Approximate values from a learned model for materials that may not exist.

Zr8SAs2 (010) (space group No. 12) / ML-DFT-r2SCAN / surface energy 1.59 J/m²
cubic TiIr3(111)/NaCl-type ThGe(100) stack / ML-r²SCAN+rVV10 (remark: this method failed a lab check) / work of separation 3.54 J/m²
amorphous SiO2–HfO2 dielectric stack incorporating a layer of Al–Ti–O with cation fractions of 75% Al and 25% Ti / ML-DFT-r2SCAN (remark: a learned potential made the glass; this method failed a lab check; the HfO2 is largely crystalline) / threshold shift 0.170 V
Tl3MnF5 (space group No. 140) / ML-r²SCAN+U / energy of formation -2.24 eV per atom
Ba2Mg4InGa3 (space group No. 115) / ML-DFT-r2SCAN / plasma frequency 4.35 eV
Ra2MgSe2O5F4 (space group No. 157), O monovacancy, in the growth environment that most promotes this defect / ML-r²SCAN+rVV10 with HSE06 band edges (remark: further charges may be stable) / formation energy with Fermi level in mid gap 1.54 eV
BaFe2Sn (11-24) (space group No. 194) / ML-DFT-r2SCAN / work function 3.09 eV
SrLaBi2S4F2 (space group P4mm) / ML-r²SCAN, quasi-harmonic to first order / mean linear thermal expansion at 300 K by r2SCAN 17.2 10⁻⁶/K